Machine-learning estimates, not calculations

{"formula": "ditantalum silicide (101)/titanium diboride (10-12) interface", "xc": "ML-predicted r2SCAN+rVV10", "work of interfacial separation [J m-2]": 4.25}
{"formula": "Pm-3m ScPt(111) on P21/c MoO2(10-1)", "xc": "ML-predicted r2SCAN+rVV10", "work of interfacial separation [J m-2]": 2.37}
{"formula": "nickel carbide (01-12)/TiRu (100) interface", "xc": "ML-predicted r2SCAN+rVV10", "work of interfacial separation [J m-2]": 5}
{"formula": "tin (110)/LaZn (110) interface", "xc": "ML-predicted r2SCAN+rVV10", "work of interfacial separation [J m-2]": 2.11}
{"formula": "strontium (111) on a VSi-terminated A15-structured trivanadium silicide (001) substrate", "xc": "ML-predicted r2SCAN+rVV10", "remark": "this method has passed no lab check, and failed one on pairs that react", "work of separation (WoS) [J m-2]": 1.92}
{"formula": "Fm-3m Li2O(111) on F-43m CdSe(111)A", "xc": "ML-predicted r2SCAN+rVV10", "work of interfacial separation [J m-2]": 0.45}
{"formula": "cobalt monoboride (110)/Co2MnSn (100) interface", "xc": "ML-predicted r2SCAN+rVV10", "work of interfacial separation [J m-2]": 4.7}
{"formula": "pentavanadium trisilicide (110)/ruthenium aluminide (110) interface", "xc": "ML-predicted r2SCAN+rVV10", "work of interfacial separation [J m-2]": 4.79}
{"formula": "molybdenum phosphide (10-11)/zirconium silicate (100) interface", "xc": "ML-predicted r2SCAN+rVV10", "remark": "this method failed a lab check: work of separation", "work of interfacial separation [J m-2]": 1.06}
{"formula": "P4/mmm BaNb4O6(001) on F-43m AlAs(100)", "xc": "ML-predicted r2SCAN+rVV10", "remark": "this method failed a lab check: work of separation", "work of interfacial separation [J m-2]": 1.64}
{"formula": "P42/mnm SnO2(100) on Fm-3m LaN(100)", "xc": "ML-predicted r2SCAN+rVV10", "work of interfacial separation [J m-2]": 1.38}
{"formula": "P4/nmm HfSiS(001) on I-43d Y2C3(100)", "xc": "ML-predicted r2SCAN+rVV10", "work of interfacial separation [J m-2]": 1.37}